Within ML-r²SCAN with HSE06 band edges, a Gd atom occupying an Ag lattice site in silver zinc phosphate (AgZnPO$_4$) (space group P2$_1$/c) (in the growth that favours it most) (remark: further charges may be stable) is found to have a midgap formation energy of 2.9 eV.
the Si/In$_{0.0625}$Al$_{0.8125}$Ga$_{0.125}$As heterojunction (substrate: Ge(110)) was studied in ML-HSE06+SOC (remark: this method failed a lab check), where its valence band offset E$_v$(Si) − E$_v$(In$_{0.0625}$Al$_{0.8125}$Ga$_{0.125}$As) equals 0.3 eV.